* 3C-SiC (100) covered by Y$_{3}$Si$_{5}$: ML-r2SCAN with HSE06 band edges (remark: this method failed a lab check) n-type Schottky barrier height 0.22 eV
* K$_{3}$InSbAs (space group No. 46), (100) surface plane: ML-r2SCAN+rVV10 surface energy σ 0.35 J m⁻²
* GaSb/InP0.75Sb0.25 on InP(001): ML-HSE06+SOC (remark: this method failed a lab check) electron barrier from GaSb into InP$_{0.75}$Sb$_{0.25}$ -0.64 eV
* iron(II) ultraphosphate (FeP$_{4}$O$_{11}$) (space group No. 2): ML-r2SCAN+U and HSE06 electronic dielectric constant 2.48
* glassy Si-Al-O-N (cation ratio Si:Al = 52:48, N/(N+O) = 0.3): ML-r2SCAN+rVV10 (remark: a learned potential made the glass) Young's modulus (Y) 151 GPa
* BaZr$_{5}$ (space group No. 191), (0001) surface plane: an ML model of the study of adsorption in HSE06+D4 (starting from r2SCAN's structures) energy of adsorption of nitrogen from D4-corrected HSE06 -2.82 eV
* elemental phosphorus (P) (space group No. 166), isolated Bi impurity: ML-r2SCAN+rVV10 solution energy relative to the elemental solute 1.49 eV
* CdZnTe$_{2}$ (001) covered by YGa: ML-r2SCAN areal energy density of the interface -0.70 J m⁻²
* AgZn$_{3}$InS$_{5}$ (space group No. 1), point defect $\mathrm{Cu_{Ag}}$, in the growth environment that most promotes this defect: ML-r2SCAN with HSE06 band edges (remark: further charges may be stable) E$_{form}$ (E$_{F}$ at midgap) 0.06 eV
* glassy Sn$_{0.5}$Ca$_{0.42}$La$_{0.08}$O$_{x}$: ML-r2SCAN+rVV10 (remark: a learned potential made the glass) Young's modulus (Y) 96 GPa
* Ti$_{4}$Nb$_{4}$C$_{3}$S (space group No. 2): ML-r2SCAN electron-phonon resistivity at 300 K 52 μΩ·cm
* zinc-blende ZnO, point defect $\mathrm{In_{Zn}}$: ML-r2SCAN with HSE06 band edges (remark: further charges may be stable) transition level ε(+1/0) measured from the VBM 2.35 eV
* Mg$_{2}$TiWN$_{4}$ (space group No. 119): ML-r2SCAN electron-phonon resistivity at 300 K 48 μΩ·cm
* hexagonal nickel antimonide (10-10)/orthorhombic lanthanum ferrite (110) interface: ML-r2SCAN+rVV10 (remark: this method failed a lab check) work of separation (WoS) 0.75 J m⁻²
* glassy Ga–Si–As (26 at.% Ga, 24 at.% Si and 50 at.% As): ML-r2SCAN+D3 (remark: a learned potential made the glass) formation energy -0.41 eV atom⁻¹
* Ta$_{10}$Zn$_{13}$Ga$_{26}$Rh$_{5}$ (space group No. 5): ML-r2SCAN predicted energy gap 0.00 eV
* Ti2ZrB2 (space group C2/m): ML-r2SCAN electron-phonon resistivity at 300 K 39.0 μΩ·cm
* ZrRu2 on Si(111), with segregated W: ML-r2SCAN areal energy density of the interface -0.19 J m⁻²
* Sr$_{2}$Mo$_{2}$O$_{5}$ (space group No. 15), (001) surface plane: ML-r2SCAN+U VBM depth below vacuum 3.31 eV
* Y$_{3}$Pd$_{2}$Si (space group No. 123): ML-r2SCAN B$_{0}$ 91 GPa
* CaLa3Zn3 (space group Cmmm), Zn migration by the vacancy mechanism, path: the easiest: ML-r2SCAN on a learned potential's paths activation energy for migration 0.73 eV
* glassy gallium lanthanum oxide (La/(Ga+La) = 0.44): ML-r2SCAN+rVV10 (remark: a learned potential made the glass) formation energy -2.82 eV atom⁻¹
* 6H-SiC (000-1) covered by Zr$_{6}$FeAl$_{2}$: ML-r2SCAN with HSE06 band edges (remark: this method failed a lab check) n-type Schottky barrier height 1.07 eV
* elemental ruthenium (Ru) (space group No. 194), isolated Y impurity: ML-r2SCAN solution energy relative to the elemental solute 1.63 eV
* Cs$_{4}$ZnBi$_{2}$ (space group No. 20): ML-HSE06 electronic dielectric constant 5.89
* CaMg$_{4}$Ir (space group No. 63): ML-r2SCAN G 24.7 GPa
* NaSi$_{4}$Ag$_{7}$Te$_{8}$S$_{4}$ (space group No. 2), point defect $\mathrm{S_{Si}}$, in the growth environment that most promotes this defect: ML-r2SCAN+rVV10 with HSE06 band edges (remark: further charges may be stable) E$_{form}$ (E$_{F}$ at midgap) 2.06 eV
* Ga$_{2}$AsP (001) covered by V$_{3}$Rh: ML-r2SCAN areal energy density of the interface 0.71 J m⁻²
* glassy niobium tantalum oxide (Ta/(Nb+Ta) = 0.26): ML-r2SCAN+rVV10 (remark: a learned potential made the glass) Young's modulus (Y) 70 GPa
* La$_{7}$O$_{7}$(O$_{2}$)$_{4}$ (space group No. 33): ML-r2SCAN and HSE06 electronic dielectric constant 4.13
* In8W7Se22 (space group P-6): ML-r2SCAN predicted energy gap 0.85 eV
* Tm2Sn3Se6 (space group R-3m), neutral Se vacancy, Se-rich: ML-r2SCAN defect formation energy 2.89 eV